Values estimated by a neural network for known or invented materials (not calculations).

[ML-r²SCAN with HSE06 band edges] Ca2TiO4 (Pbam), vanadium incorporated on the Ti sublattice, Δμ at the growth limit of lowest defect ΔH_f (remark: further charges may be stable): formation energy with the Fermi level at midgap = -0.04 eV
[an ML model of the study of a defect (r²SCAN+rVV10, against HSE06's band edges)] Sn2TeI2 (R-3m), interstitial H (remark: further charges may be stable): defect formation energy (DFE) with E_F at the center of the band gap, under defect-favoring growth conditions = 1.48 eV
[ML-r²SCAN with HSE06 band edges] hafnium molybdate (P-3m1), Sb incorporated on the O sublattice, Δμ at the growth limit of lowest defect ΔH_f (remark: further charges may be stable): formation energy with the Fermi level at midgap = 2.82 eV
[an ML model of the study of a defect (r²SCAN, against HSE06's band edges)] Mg2SnGeP4 (I-4), Nb incorporated on the Sn sublattice (remark: further charges may be stable): defect formation energy (DFE) with E_F at the center of the band gap, under defect-favoring growth conditions = 2.40 eV
[ML-r²SCAN with HSE06 band edges] Hf2N2S (Immm), O incorporated on the N sublattice, Δμ at the growth limit of lowest defect ΔH_f (remark: further charges may be stable): formation energy with the Fermi level at midgap = -0.48 eV
[ML-r²SCAN+rVV10 with HSE06 band edges] SrAsSe3 (P21/c), Ta incorporated on the Se sublattice, Δμ at the growth limit of lowest defect ΔH_f (remark: further charges may be stable): formation energy with the Fermi level at midgap = 4.92 eV
[ML-r²SCAN with HSE06 band edges] Sr2GaNbO6 (I4/m), Sc incorporated on the Sr sublattice, Δμ at the growth limit of lowest defect ΔH_f (remark: further charges may be stable): formation energy with the Fermi level at midgap = 0.91 eV
[ML-r²SCAN with HSE06 band edges] Ag2Al2SeS3 (C2), interstitial H, in the growth that favours it most (remark: further charges may be stable): formation energy with the Fermi level at midgap = 1.67 eV
[ML-r²SCAN with HSE06 band edges] Y2ZnS4 (Pnma), Mg on Y's site, in the growth that favours it most (remark: further charges may be stable): formation energy with the Fermi level at midgap = 0.19 eV
[ML-r²SCAN with HSE06 band edges] Sr2RhPaO6 (I4/m), Rh monovacancy, Δμ at the growth limit of lowest defect ΔH_f (remark: further charges may be stable): formation energy with the Fermi level at midgap = 0.42 eV
[an ML model of the study of a defect (r²SCAN, against HSE06's band edges)] Sr4GeN4 (C2/c), Ir incorporated on the Ge sublattice (remark: further charges may be stable): defect formation energy (DFE) with E_F at the center of the band gap, under defect-favoring growth conditions = 1.22 eV
[ML-r²SCAN with HSE06 band edges] CuMg2GaSe4 (I-42m), Si incorporated on the Ga sublattice, Δμ at the growth limit of lowest defect ΔH_f (remark: further charges may be stable): formation energy with the Fermi level at midgap = 0.48 eV
[ML-r²SCAN with HSE06 band edges] gallium(III) nitride (P63mc), C incorporated on the N sublattice, Δμ at the growth limit of lowest defect ΔH_f (remark: further charges may be stable): formation energy with the Fermi level at midgap = 1.94 eV
[ML-r²SCAN with HSE06 band edges] Ca3BN3 (P4/mmm), interstitial Ca, Δμ at the growth limit of lowest defect ΔH_f (remark: further charges may be stable): formation energy with the Fermi level at midgap = 3.65 eV
[ML-r²SCAN with HSE06 band edges] SrVSiPO8 (Cm), La incorporated on the Sr sublattice, Δμ at the growth limit of lowest defect ΔH_f (remark: further charges may be stable): formation energy with the Fermi level at midgap = -0.24 eV
[an ML model of the study of a defect (r²SCAN, against HSE06's band edges, with one trapped carrier's self-interaction removed)] AgCu2AsS4 (I-42m), interstitial Se (remark: further charges may be stable): defect formation energy (DFE) with E_F at the center of the band gap, under defect-favoring growth conditions = 2.28 eV
[ML-r²SCAN with HSE06 band edges] tritantalum pentanitride (Cmcm), interstitial H, Δμ at the growth limit of lowest defect ΔH_f (remark: further charges may be stable): formation energy with the Fermi level at midgap = 0.25 eV
[ML-r²SCAN with HSE06 band edges] calcium indium sulfide (I-4), Sr incorporated on the Ca sublattice, Δμ at the growth limit of lowest defect ΔH_f (remark: further charges may be stable): formation energy with the Fermi level at midgap = 0.12 eV
[an ML model of the study of a defect (r²SCAN, against HSE06's band edges)] GaTaO4 (Pbcn), interstitial F (remark: further charges may be stable): defect formation energy (DFE) with E_F at the center of the band gap, under defect-favoring growth conditions = 3.82 eV
[ML-r²SCAN with HSE06 band edges] Ca3MgO4 (Cmmm), interstitial H, Δμ at the growth limit of lowest defect ΔH_f (remark: further charges may be stable): formation energy with the Fermi level at midgap = 1.40 eV
[ML-r²SCAN with HSE06 band edges] SrO (Fm-3m), N on O's site, in the growth that favours it most (remark: further charges may be stable): formation energy with the Fermi level at midgap = 1.00 eV
[ML-r²SCAN+rVV10 with HSE06 band edges] Ca3BiAs (Pmmn), Bi antisite on the Ca site, Δμ at the growth limit of lowest defect ΔH_f (remark: further charges may be stable): formation energy with the Fermi level at midgap = 1.91 eV
[ML-r²SCAN with HSE06 band edges] lanthanum oxide fluoride (P4/nmm), Mg incorporated on the La sublattice, Δμ at the growth limit of lowest defect ΔH_f (remark: further charges may be stable): formation energy with the Fermi level at midgap = 0.69 eV
[ML-r²SCAN with HSE06 band edges] BeGaSiP3 (P21), Ti on Si's site, in the growth that favours it most (remark: further charges may be stable): formation energy with the Fermi level at midgap = 1.61 eV